compound; space group; system; functional; remark; result
La6TeO12; R-3; erbium atom occupying a lanthanum lattice site, optimal growth conditions for forming the defect; ML-r2SCAN with HSE06 band edges; further charges may be stable; defect formation energy with EF halfway between the VBM and CBM 0.27 eV
SrGeTeO6; P312; fluorine atom occupying a tellurium lattice site, optimal growth conditions for forming the defect; ML-r2SCAN with HSE06 band edges; further charges may be stable; defect formation energy with EF halfway between the VBM and CBM 7.34 eV
Ti7Sn3O20; Cmmm; As on Sn's site; an ML model of the study of a defect (r2SCAN, against HSE06's band edges, with one trapped carrier's self-interaction removed); further charges may be stable; defect formation enthalpy at mid-gap EF under the growth conditions most favourable to the defect -0.74 eV
BiIrS; P213; H on S's site, in the growth that favours it most; ML-r2SCAN with HSE06 band edges; further charges may be stable; defect formation energy with EF halfway between the VBM and CBM 1.92 eV
Lu2ZrO5; Cmcm; interstitial hydrogen atom, optimal growth conditions for forming the defect; ML-r2SCAN with HSE06 band edges; further charges may be stable; defect formation energy with EF halfway between the VBM and CBM 0.81 eV
Fr2AgAlF6; Fm-3m; fluorine vacancy, optimal growth conditions for forming the defect; ML-r2SCAN with HSE06 band edges; further charges may be stable; defect formation energy with EF halfway between the VBM and CBM 2.11 eV
Zr3SbO8; P1; zirconium on the antimony site, optimal growth conditions for forming the defect; ML-r2SCAN with HSE06 band edges; further charges may be stable; defect formation energy with EF halfway between the VBM and CBM 0.19 eV
Cu2CdGeTe3S; Cm; interstitial hydrogen atom, optimal growth conditions for forming the defect; ML-r2SCAN+rVV10 with HSE06 band edges; further charges may be stable; defect formation energy with EF halfway between the VBM and CBM 1.66 eV